# Output of a DFT surrogate for materials that may not exist

We ran ML-DFT (r2SCAN) on Ni2CaAs2 in #129 and found that its enthalpy of formation is -0.70 eV/atom. We ran ML-DFT (r2SCAN) on the (331) face of Cr22MoC6 in #225 and found that its electron work function is 4.19 eV. When a substitutional fluorine impurity at the sulfur site in InCe3S6 in #18 is calculated with ML-hybrid DFT (HSE06) (remark: further charges may be stable), the (+/0) defect level above the top of the valence band is 1.40 eV. We ran ML-r2SCAN+rVV10 on bilayer PdS (remark: this method failed a lab check) and found that its work of adhesion (Wad) is 0.496 J/m2. When MgRh5Ca2Si2 in #127 is calculated with ML-DFT (r2SCAN), the plasma frequency is 3.41 eV. When amorphous Si41Hf40Al19 oxide is calculated with ML-DFT (r2SCAN) (remark: a learned potential made the glass), the static relative permittivity is 9.1. When CaO3 in Aea2 is calculated with ML-hybrid DFT (HSE06), the predicted VBM–CBM gap is 4.62 eV. We ran ML-hybrid DFT (HSE06) on Cu2CaBa2Sc2O8 in #139 and found that its predicted VBM–CBM gap is 2.57 eV. When MgAs2O6 in P-31m is calculated with ML-r2SCAN+rVV10, the B0 is 160 GPa. We ran ML-hybrid DFT (HSE06) on Nb3BiO6 in #193 (remark: without LO-TO splitting) and found that its top zone-centre optical mode is 706 cm-1. We ran ML-DFT (r2SCAN) on a-Y9B91 (remark: a learned potential made the glass) and found that its formation energy is -0.16 eV/atom. We ran ML-r2SCAN+rVV10 on In2Al3ScS9 in #118 and found that its predicted VBM–CBM gap is 2.42 eV.